Rough figures, taken from calculations and perturbed at random.

For reference, the approximate HSE06 binding energy (positive if they attract) (Fermi level at the conduction band's bottom) for a complex of a H interstitial and an Y atom occupying an Al lattice site in wurtzite aluminum nitride (P6₃mc) is about 0.91 eV.
Note on a complex of a F interstitial and an Al atom occupying a Ga lattice site in wurtzite gallium(III) nitride (remark: Al_Ga–F_i can rearrange into a lower defect; F_i can rearrange into a lower defect): binding energy (positive if they attract) (Al_Ga(0) + F_i(+1) → Al_Ga–F_i(+1)) with approximate r2SCAN is about 0.6 eV.
Our approximate HSE06 estimate of the binding energy (positive if they attract) (Fermi level at mid-gap) for a complex of a Be interstitial and a Ca atom occupying a Ga lattice site in α-gallium(III) nitride is 1.82 eV.
The value we adopt for the approximate r2SCAN binding energy (positive if they attract) (Al_In(0) + N_O(-1) → Al_In–N_O(-1)) of a complex of a N atom occupying an O lattice site and an Al atom occupying an In lattice site in bixbyite indium(III) oxide is about -0.91 eV.
Turning to a complex of a Ga-site vacancy and a S atom occupying a N lattice site in wurtzite gallium(III) nitride (remark: S_N–v_Ga can rearrange into a lower defect), the approximate HSE06 binding energy (positive if they attract) (S_N(+1) + v_Ga(-3) → S_N–v_Ga(-2)) amounts to about 2.81 eV.
For reference, the approximate PBE0 binding energy (positive if they attract) (B_Al(+1) + Sc_Al(0) → B_Al–Sc_Al(+1)) for a complex of a Sc atom occupying an Al lattice site and a B atom occupying an Al lattice site in wurtzite aluminum nitride is 0.25 eV.
Question: For a complex of a Si atom occupying a Hf lattice site and a La atom occupying a Hf lattice site in o-hafnia (Pca2₁), what is the binding energy (positive if they attract) (Fermi level at mid-gap) in approximate HSE06? Answer: about 1.11 eV.
Estimated binding energy (positive if they attract) (F_O(+1) + v_O(-1) → F_O–v_O(0)) for F on O's site next to a vacancy of O in HfO2 (Pca21) (approximate HSE06): about -0.03 eV.
If approximate r2SCAN is used for a complex of a Sn atom occupying a Si lattice site and a Sn atom occupying a Si lattice site in alpha-quartz silicon dioxide (P3₂21), the resulting binding energy (positive if they attract) (Sn_Si(-1) + Sn_Si(0) → Sn_Si–Sn_Si(-1)) is about 0.2 eV.
Here the binding energy (positive if they attract) (S_As(+1) + H_i(-1) → S_As–H_i(0)) for S on As's site next to interstitial H in zinc-blende GaAs (F-43m) is given by approximate HSE06 as about 0.82 eV.
Q: What is the approximate HSE06 binding energy (positive if they attract) (Fermi level at mid-gap) for a complex of substitutional In and substitutional As in silicon-I? A: about 0.8 eV.
The approximate PBE0 prediction for the binding energy (positive if they attract) (Al_Si(-1) + Mg_Si(-2) → Al_Si–Mg_Si(-3)) of a complex of a Mg atom occupying a Si lattice site and an Al atom occupying a Si lattice site in α-quartz silicon dioxide (P3₂21) (remark: Al_Si–Mg_Si(-3) may not be converged) is about -2.30 eV.
In the case of a complex of a Ge atom occupying a La lattice site and a F atom occupying an O lattice site in hexagonal lanthana (P3̄m1), the binding energy (positive if they attract) (Fermi level at the host's own trapped hole's level) from approximate HSE06 is about 0.33 eV.
Using approximate PBE0, we find that the binding energy (positive if they attract) (N_O(0) + N_O(+1) → N_O–N_O(+1)) for N on O's site next to N on O's site in HfSiO4 (I41/amd) is about 2.58 eV.
Our approximate PBE0 estimate of the binding energy (positive if they attract) (Nb_Zr(+1) + H_i(+1) → Nb_Zr–H_i(+2)) for a complex of a H interstitial and a Nb atom occupying a Zr lattice site in m-zirconium dioxide is about -0.28 eV.
The approximate r2SCAN value of the binding energy (positive if they attract) (Ge_In(+1) + Mo_In(+3) → Ge_In–Mo_In(+4)) for a complex of a Mo atom occupying an In lattice site and a Ge atom occupying an In lattice site in cubic indium(III) oxide is about -0.22 eV.
For a complex of a W atom occupying a Hf lattice site and a Mg atom occupying a Hf lattice site in monoclinic ordered Hf₀.₅Zr₀.₅O₂ (Pc, an ordered alloy), we find the approximate PBE0 binding energy (positive if they attract) (Mg_Hf(-1) + W_Hf(+2) → Mg_Hf–W_Hf(+1)) to be about 0.7 eV.
The approximate HSE06 functional places the binding energy (positive if they attract) (F_O(-1) + F_O(+1) → F_O–F_O(0)) for a complex of a F atom occupying an O lattice site and a F atom occupying an O lattice site in theta-aluminum oxide at about 1.17 eV.
